Output of a DFT surrogate for possibly hypothetical materials.

ZnGa (space group P213), neutral Zn vacancy, Zn-rich
functional: ML-DFT (r2SCAN)
ΔEf: 0.07 eV